Rough figures, taken from calculations and perturbed at random

Q: What does approximate HSE06 give for the Mo vacancy and Re substituting for Mo on neighbouring sites in 2H-MoS2 (remark: the donor level of Re_Mo is probably too deep)?
A: The energy gain upon Re_Mo(+1) + v_Mo(-2) → Re_Mo–v_Mo(-1) is 1.27 eV.

Task: estimate the approximate HSE06 result for C substituting for O next to Hf substituting for Ga in β-Ga2O3 in C2/m (remark: the host may rearrange around C_O–Hf_Ga(+2)).
Answer: binding energy (positive if they attract) (C_O(+1) + Hf_Ga(+1) → C_O–Hf_Ga(+2)) -0.36 eV

Q: What does approximate HSE06 give for the Ga_Zr-Mg_Zr pair in monoclinic ZrO2?
A: The binding energy at E_F = the conduction band's bottom is 0.24 eV.

Q: What does approximate HSE06 give for In on Zn's site next to N on O's site in wurtzite ZnO?
A: The binding energy of the +1 complex is 0.35 eV.

Q: What does approximate HSE06 give for a single Al atom replacing B next to the C-on-N substitution in h-BN (remark: some electrons of Al_B(-2) may be the host's own)?
A: The binding energy when E_F lies at the conduction band's bottom is -1.25 eV.

Task: estimate the approximate HSE06 result for substitutional Cd on the In site with a single O atom replacing P as its nearest neighbour in ZB InP.
Answer: defect-pair binding energy for Cd_In(-1) + O_P(+1) → Cd_In–O_P(0) 1.02 eV

Task: estimate the approximate HSE06 result for the C_Al-Ga_Al pair in α-Al2O3.
Answer: binding energy with the Fermi level at the valence band's top 0.08 eV

Task: estimate the approximate HSE06 result for the F_O substitutional defect and the Nb-on-Ti substitution on neighbouring sites in anatase TiO2 in I41/amd.
Answer: pair binding energy (F_O(+1) + Nb_Ti(+1) → F_O–Nb_Ti(+2)) 0.12 eV

Q: What does approximate HSE06 give for O substituting for P in the first coordination shell of the H interstitial in zinc-blende GaP?
A: The binding energy (positive if they attract) (O_P(+1) + H_i(-1) → O_P–H_i(0)) is 1.94 eV.

Task: estimate the approximate HSE06 result for substitutional P on the Se site as a nearest neighbour of the Nb-on-W substitution in bulk 2H-WSe2.
Answer: binding energy associated with Nb_W(-1) + P_Se(0) + h⁺ → Nb_W–P_Se(0) -0.19 eV

Q: What does approximate HSE06 give for a complex of Ga replacing a Si atom and a Sb atom occupying a Si site in Si-I?
A: The binding energy evaluated at the valence band's top is 0.93 eV.

Q: What does approximate HSE06 give for an empty Ga lattice site and Mg substituting for Ga side by side in zinc-blende GaAs in F-43m (remark: Mg_Ga–v_Ga can rearrange into a lower defect; v_Ga can rearrange into a lower defect)?
A: The binding energy associated with Mg_Ga(-1) + v_Ga(-1) → Mg_Ga–v_Ga(-2) is 0.26 eV.